Calculated results with some random noise added

1. hexagonal BN, migration of the hydrogen interstitial, singly positive: approximate r2SCAN 2D migration barrier in the (0 0 1) plane 1.56 eV